Estimates, from a fitted model

Columns: ML-estimated volume per atom [Å³]; ML-estimated modulus of compression [GPa]
CuW is 13.9 231
monoclinic DyCuGe2ClO6 [P2_1/c] is 14.2 79
BaCo2Te4 is 27 38.8
GaPb6BrO10 is 17.7 54
BiH6C6O4N is 11.0 16.9
In8SbAuCl9 is 29 25.3
K0.1Rb0.9TaPdO4 is 15.3 78
Rb2Ta2CuP2O12 [P21/c] is 14.6 72
Cs5Sb5S12 is 32 14.6
Be3Cd12P7Pd5 is 18.5 87
Nd2P2H2Se4O17 is 13.3 57
CsInN7 is 18.1 22.7
ZrTe2I2 is 35 21.7
triclinic C10H3Br2Cl2IO2 [P1] is 16.9 10.0
Lu0.95Dy0.05Ni4 is 13.6 156
hexagonal SrNaP [P-62m] is 26 41.6